Estimates for ideal, clean interfaces

According to estimated r2SCAN+rVV10, Nb₃Ge(111) deposited on Pt₂Te₃(0001) has a work of separation W_sep of 2.3 J/m².
According to estimated r2SCAN+rVV10, Pm-3m TmIn3(110) on P42/mnm ZnSb2O6(100) (remark: this method failed a lab check: work of separation) has a work of separation W_sep of 2.9 J/m².
At the estimated r2SCAN+rVV10 level, CuSe₂(010) deposited on PdHg(101) shows a work of separation W_sep of 1.2 J/m².
At the estimated r2SCAN+rVV10 level, ScPO₄(110) deposited on rhombohedral Ga₂O₃(011̄2) shows a work of separation W_sep of 0.8 J/m².
At the estimated r2SCAN+rVV10 level, Cmc21 WP2(010) on R-3m PtTe(0001) shows a work of separation W_sep of 0.5 J/m².
At the estimated r2SCAN+rVV10 level, Ir₂P(100) deposited on body-centered cubic W(111) shows a work of separation W_sep of 5.9 J/m².
According to estimated r2SCAN+rVV10, ScNi₂(111) deposited on Zr(0001) has a work of separation W_sep of 4.4 J/m².
At the estimated r2SCAN+rVV10 level, AuZn(100) deposited on In(110) shows a work of separation W_sep of 1.7 J/m².
According to estimated r2SCAN+rVV10, CoGa(110) deposited on Y₂C₃(100) has a work of separation W_sep of 2.2 J/m².
At the estimated r2SCAN+rVV10 level, Hf(0001) on B2O3(01−11) (trigonal boria structure) (remark: this method failed a lab check: a work of adhesion's change between two substrates) shows a work of separation W_sep of 1.2 J/m².
At the estimated r2SCAN+rVV10 level, Zr(0001) on ScPO4(100) (zircon structure) (remark: this method failed a lab check: a work of adhesion's change between two substrates) shows a work of separation W_sep of 1.4 J/m².
At the estimated r2SCAN+rVV10 level, P-3m1 Ni2In3(0001) on I41/a CaWO4(112) (remark: this method failed a lab check: work of separation) shows a work of separation W_sep of 0.6 J/m².
According to estimated r2SCAN+rVV10, Zr₅Ge₃(101̄0) deposited on SiSe₂(010) (remark: this method failed a lab check: work of separation) has a work of separation W_sep of 2.2 J/m².
According to estimated r2SCAN+rVV10, Pbcm CaNb2O4(010) on I-42d CuAlS2(101) has a work of separation W_sep of 1 J/m².
According to estimated r2SCAN+rVV10, Tc(0001) deposited on KHoS₂(0001) (remark: this method failed a lab check: work of separation) has a work of separation W_sep of 0.4 J/m².
According to estimated r2SCAN+rVV10, Pnma Cr3C2(001) on P21/c Co2Al9(001) has a work of separation W_sep of 3.9 J/m².
At the estimated r2SCAN+rVV10 level, tetragonal GeO₂(100) deposited on cubic ZnS(100) shows a work of separation W_sep of 0.5 J/m².
According to estimated r2SCAN+rVV10, P4/mmm TaRu(110) on I4/mmm Sr4P2O(101) (remark: this method failed a lab check: work of separation) has a work of separation W_sep of 1.8 J/m².
At the estimated r2SCAN+rVV10 level, PmPo(100) deposited on 4H SiC(112̄0) (remark: this method failed a lab check: work of separation) shows a work of separation W_sep of 1.6 J/m².
According to estimated r2SCAN+rVV10, P-3m1 Ti2O(10-10) on P6/mmm TaB2(10-12) has a work of separation W_sep of 5.2 J/m².
According to estimated r2SCAN+rVV10, ZrIr₃(110) deposited on YB₄(100) has a work of separation W_sep of 4.4 J/m².
According to estimated r2SCAN+rVV10, TiAlN₂(001) [rock salt (100)] deposited on B₁₃C₂(0001) has a work of separation W_sep of 2.9 J/m².
At the estimated r2SCAN+rVV10 level, BaTiF₆(011̄2) deposited on polar orthorhombic ZrO₂(100) shows a work of separation W_sep of 1.3 J/m².
According to estimated r2SCAN+rVV10, LaSn₃(110) deposited on FeCo(110) has a work of separation W_sep of 2.6 J/m².
According to estimated r2SCAN+rVV10, Ru(0001) deposited on Bi₂Te₂S(0001) (remark: this method failed a lab check: work of separation) has a work of separation W_sep of 1.6 J/m².
At the estimated r2SCAN+rVV10 level, NbTe₄(100) deposited on NbP(001) shows a work of separation W_sep of 2.3 J/m².
At the estimated r2SCAN+rVV10 level, YIr₂(100) deposited on t-ZrO₂(001) (remark: this method failed a lab check: work of separation) shows a work of separation W_sep of 2.2 J/m².
At the estimated r2SCAN+rVV10 level, AuSn₄(001) deposited on MnGa(001) shows a work of separation W_sep of 2.5 J/m².
According to estimated r2SCAN+rVV10, PrMg(100) deposited on VFeSb(100) (remark: this method failed a lab check: work of separation) has a work of separation W_sep of 2.8 J/m².
At the estimated r2SCAN+rVV10 level, Pd₅B₂(100) deposited on MgPSe₃(0001) (remark: this method failed a lab check: work of separation) shows a work of separation W_sep of 1 J/m².
At the estimated r2SCAN+rVV10 level, Pnma Cr3C2(001) on F-43m AlSb(100) (remark: this method failed a lab check: work of separation) shows a work of separation W_sep of 2.4 J/m².
At the estimated r2SCAN+rVV10 level, R-3c LaCuO3(01-12) on P63/m Nb3Te4(10-10) shows a work of separation W_sep of 3.1 J/m².